* Au(001) on LiF(001) (rock salt structure): ML-r2SCAN+rVV10 with HSE06 band edges n-type Schottky barrier 6.5 eV
* Bi(0001) on Sc2Si2O7(111) (thortveitite structure): ML-r2SCAN+rVV10 with HSE06 band edges n-type Schottky barrier 2.4 eV
* rock salt-structured KBr (001) with a Na (110) overlayer: ML-r2SCAN+rVV10 with HSE06 band edges n-type Schottky barrier 1.0 eV
* Ga$_2$O$_3$ (010) (β-gallia type) with a V (110) overlayer: ML-r2SCAN+rVV10 with HSE06 band edges n-type Schottky barrier 0.4 eV
* GeO$_2$ (0001) (quartz type) with an In (101) overlayer: ML-r2SCAN+rVV10 with HSE06 band edges n-type Schottky barrier 0.2 eV
* orthorhombic perovskite-structured LaInO$_3$ (100) with a Sr (001) overlayer: ML-r2SCAN+rVV10 with HSE06 band edges n-type Schottky barrier 0.6 eV
* orthorhombic perovskite-structured LaInO$_3$ (001) with a W (110) overlayer: ML-r2SCAN+rVV10 with HSE06 band edges n-type Schottky barrier 0.9 eV
* sinoite-structured Si$_2$N$_2$O (010) with an Ir (111) overlayer: ML-r2SCAN+rVV10 with HSE06 band edges n-type Schottky barrier 4.5 eV
* CuPd(110) on TiO2-ended BaTiO3(001) (cubic perovskite structure): ML-r2SCAN+rVV10 with HSE06 band edges n-type Schottky barrier 0.2 eV
* Nb(110) on GeO2(110) (rutile structure): ML-r2SCAN+rVV10 with HSE06 band edges n-type Schottky barrier 0.5 eV
* litharge-structured PbO (001) with a Ru (0001) overlayer: ML-r2SCAN+rVV10 with HSE06 band edges n-type Schottky barrier 0.6 eV
* Hf-terminated orthorhombic perovskite-structured SrHfO$_3$ (101) with an Al (111) overlayer: ML-r2SCAN+rVV10 with HSE06 band edges n-type Schottky barrier 1.9 eV
* SiO$_2$ (111) (α-cristobalite type) with a CoAl (110) overlayer: ML-r2SCAN+rVV10 with HSE06 band edges n-type Schottky barrier 4.5 eV
* Cu(111) on NaF(110) (rock salt structure): ML-r2SCAN+rVV10 with HSE06 band edges n-type Schottky barrier 3.7 eV
* rock salt-structured CaO (001) with a Pd (001) overlayer: ML-r2SCAN+rVV10 with HSE06 band edges n-type Schottky barrier 3.1 eV
* spinel-structured MgAl$_2$O$_4$ (001) with a Co (0001) overlayer: ML-r2SCAN+rVV10 with HSE06 band edges n-type Schottky barrier 3.3 eV